Estimated by a model fitted to DFT

* rutile-type RuO$_{2}$(100)/hexagonal PtSn(10$\bar{1}$1) junction: surrogate r2SCAN+rVV10 interfacial work of separation 1.55 J/m^2
* orthorhombic K$_{2}$PtS$_{2}$(001)/cubic antiperovskite Sr$_{3}$BiN(110) junction: surrogate r2SCAN+rVV10 interfacial work of separation 0.97 J/m^2
* orthorhombic Pb$_{2}$OClF(010)/cubic LiCl(100) junction: surrogate r2SCAN+rVV10 interfacial work of separation 0.2 J/m^2
* Pnma Pt2Ge3(100) on Pm-3m LaPd3(100): surrogate r2SCAN+rVV10 interfacial work of separation 3.4 J/m^2
* face-centered cubic Al(100)/antiferroelectric PbZrO$_{3}$(011) junction: surrogate r2SCAN+rVV10 (remark: this method failed a lab check: work of separation) interfacial work of separation 1.46 J/m^2
* face-centered cubic Pt(111)/monoclinic Pt$_{3}$Si(10$\bar{1}$) junction: surrogate r2SCAN+rVV10 interfacial work of separation 3.36 J/m^2
* trigonal Ta$_{2}$C(10$\bar{1}$0)/α-BaCu$_{2}$Se$_{2}$(001) junction: surrogate r2SCAN+rVV10 (remark: this method failed a lab check: work of separation) interfacial work of separation 3.54 J/m^2
* orthorhombic Hf$_{3}$AlN(001)/hexagonal Co(0001) junction: surrogate r2SCAN+rVV10 interfacial work of separation 3.91 J/m^2